Machine-learning estimates

Compound; Symmetry; System; Functional; Remark; Result
PdCrSe3; Pm; -; ML-HSE06 hybrid DFT; -; estimated VBM–CBM gap 0.00 eV
β-Al0.25In0.25Ga1.5O3/β-(AlxGa1−x)2O3 (x = 0.375), coherently strained to (−201)-oriented β-Al0.75Ga1.25O3; -; -; an ML model of a dielectric-dependent hybrid+SOC; this method failed a lab check; valence band offset (β-Al0.25In0.25Ga1.5O3 relative to β-Al0.75Ga1.25O3) 0.30 eV
TaPd2Cu; I4/mmm; neutral missing Cu atom, under copper-rich conditions; ML-r2SCAN meta-GGA; -; formation enthalpy 1.20 eV
glassy Ti0.15Te0.25Se0.6; -; -; ML-r2SCAN with HSE06's shift; "a learned potential made the glass; this method failed a lab check"; estimated band gap energy by the Tauc method 1.03 eV
HfSn7O16; Immm; missing Hf atom; ML-HSE06 hybrid DFT; further charges may be stable; (−1/0) level relative to the valence band maximum 1.84 eV
Li2Pt2Ti2O9; P-3c1; -; ML-r2SCAN+U; -; electronic part of the relative permittivity (ε_el) 6.04
ErAs on InAlAs2(110); -; -; ML-r2SCAN with HSE06 band edges; "this method failed a lab check; 4f levels left out"; electron injection barrier 0.71 eV
Li3Ca2Ni3N3; Imma; -; ML-r2SCAN meta-GGA; -; estimated VBM–CBM gap 0.00 eV
Na3SbO3; I-43m; Cr substitutional on Sb; ML-HSE06 hybrid DFT; further charges may be stable; (0/+1) level relative to the valence band maximum 0.85 eV
W2Si3O12; R3m; -; ML-r2SCAN meta-GGA; -; estimated VBM–CBM gap 3.43 eV
Ni2AsN; P21/m; -; ML-r2SCAN meta-GGA; -; shear elastic modulus 53 GPa
glassy Ge0.21Sb0.24Te0.25S0.3; -; -; ML-r2SCAN+rVV10; a learned potential made the glass; ΔE_f -0.07 eV per atom
stack with a mixed oxide of lithium (50%) and molybdenum (50%) between amorphous SiO2 and amorphous HfO2; -; -; ML-r2SCAN meta-GGA; "a learned potential made the glass; this method failed a lab check; the HfO2 is largely crystalline"; threshold voltage shift ΔV_th -0.761 V
Y4RhIr; C2/c; -; ML-r2SCAN meta-GGA; -; estimated VBM–CBM gap 0.00 eV
(10-12) SrPdIrO6 surface; P-31c; from the bulk band edges; ML-r2SCAN meta-GGA; -; ionization energy 6.20 eV
(1 1 0) ZnMn4S8 surface; F-43m; -; ML-r2SCAN meta-GGA; -; surface formation energy 0.46 J m⁻²
(2 1 1) CdAl2S4 surface; Imma; from the bulk band edges; ML-r2SCAN meta-GGA; -; ionization energy 6.32 eV
Fm-3m PbSe(111) on Fm-3m K2S(111); -; -; ML-r2SCAN+rVV10 with HSE06 band edges; -; valence band offset (PbSe relative to K2S) 1.49 eV
Ti(0001) on Al-terminated Ta2AlC(0001); -; -; ML-r2SCAN+rVV10; this method failed a lab check; interfacial work of separation 4.16 J m⁻²
Mg6Ta4Nb2Cu3O24; Cm; -; ML-r2SCAN meta-GGA; -; shear elastic modulus 80 GPa
(1 1 0) Dy2IrPt surface; Fm-3m; -; ML-r2SCAN meta-GGA; -; WF 3.47 eV
(0 0 1) Tl2TeO3 surface; C2/c; -; ML-r2SCAN meta-GGA; -; surface formation energy 0.14 J m⁻²
Nd2Y2Er2Te2O15; P2; -; ML-r2SCAN+rVV10; 4f levels left out; estimated VBM–CBM gap 3.63 eV
(4 1 1) LuCo2B2 surface; I4/mmm; -; ML-r2SCAN meta-GGA; -; surface formation energy 2.54 J m⁻²
Y2RuO6; P42/mnm; -; ML-r2SCAN meta-GGA; -; shear elastic modulus 55 GPa
(3 1 -1) MoTeO6 surface; P2/c; -; an ML model of the study of adsorption in HSE06 (starting from r2SCAN's structures); -; HSE06 adsorption energy of OH 1.64 eV
CaTi2Nb2O6; P4/mmm; -; ML-HSE06 hybrid DFT; -; estimated VBM–CBM gap 0.00 eV
Zn4SeTe3; P-43m; (100) surface; ML-r2SCAN+rVV10; -; surface formation energy 0.56 J m⁻²
SbN; F-43m; Zn substitutional on Sb; ML-r2SCAN with HSE06 band edges; further charges may be stable; (−1/0) level relative to the valence band maximum 0.23 eV
(0 0 1) Ti5CO5 surface; I-42d; -; ML-DFT (PBEsol); -; WF 2.89 eV
amorphous Al65Si23B12 oxynitride with 13% N; -; -; ML-r2SCAN meta-GGA; a learned potential made the glass; static relative permittivity 7.25
(1 1 1) Sr4SeS3 surface; Pm-3m; from the bulk band edges; ML-HSE06 hybrid DFT; -; ionization energy 5.28 eV